orthorhombic Ca$_{2}$PtRuO$_{5}$ in Cmmm by ML-r²SCAN => size of the spin polarisation at Fermi level 1.6 %